ML estimates for real and hypothetical materials.

ML-r2SCAN+rVV10 run on In32P31N [P-43m] finished: hole effective mass m_h* = 0.6 m_0
ML-DFT (r2SCAN) run on In2SnMoO8 [Cmmm] finished: hole effective mass m_h* = 2.0 m_0
ML-DFT (r2SCAN) run on BaRhRuO6 [P312] finished: hole effective mass m_h* = 5 m_0
ML-DFT (r2SCAN) run on AgHg2AsO4 [Pbam] finished: hole effective mass m_h* = 0.8 m_0
ML-DFT (r2SCAN) run on RbTcF8 [P4/nmm] finished: hole effective mass m_h* = 19 m_0
ML-DFT (r2SCAN) run on Cs3BeF5 [I4/mcm] finished: hole effective mass m_h* = 4 m_0
ML-r2SCAN+rVV10 run on C12H24ZnO2 [P-1] finished: hole effective mass m_h* = 9 m_0
ML-r2SCAN+rVV10 run on LiNpSe2 [R-3m] finished: hole effective mass m_h* = 0.9 m_0
ML-r2SCAN+rVV10 run on OsBr2Cl6 [P21/c] finished: hole effective mass m_h* = 4 m_0
ML-r2SCAN+rVV10, without spin-orbit coupling, averaged at 300 K, over all directions run on MgZn2P2 [P-3m1] finished: average effective mass of holes = 0.5 m_0
ML-r2SCAN+U+rVV10 run on Cs2Cu2MnCl6 [Pm] finished: hole effective mass m_h* = 4 m_0
ML-DFT (r2SCAN) run on Ga8Sb3OsO28 [C2/c] finished: hole effective mass m_h* = 7 m_0